Surrogate-model predictions

Calculations on I4/mcm Hf2Si(211) on R-3m RbYS2(0001) with ML-predicted r²SCAN+rVV10 (remark: this method failed a lab check: work of separation) yield a work of separation of 0.27 J m-2.
Calculations on Fm-3m YB12(110) on Im-3m Cr(110) with ML-predicted r²SCAN+rVV10 yield a work of separation of 5.4 J m-2.
With ML-predicted r²SCAN+rVV10, we obtain for Pnma ZrPtGe(001) on F-43m AlAs(111)A (remark: this method failed a lab check: work of separation) a work of separation of 2.14 J m-2.
Calculations on FeAl3Si2(001) (Pbcn) with a V8N(110) (P4_2/mnm) overlayer with ML-predicted r²SCAN+rVV10 yield a work of separation of 4.45 J m-2.